Learned estimates of DFT results for known or invented materials (not first-principles results).

We ran ML-r2SCAN with HSE06's shift on amorphous Ga6Sn6S88 (remark: a learned potential made the glass; this method failed a lab check) and found that its predicted optical gap E_opt from Tauc extrapolation is 1.85 eV.
We ran ML-r2SCAN on melt-quenched amorphous (Ga₂O₃)₀.₃₅₃(Al₂O₃)₀.₂₄₄(ZrO₂)₀.₃₁₉(Ta₂O₅)₀.₀₈₄ (remark: a learned potential made the glass) and found that its static dielectric constant is 13.3.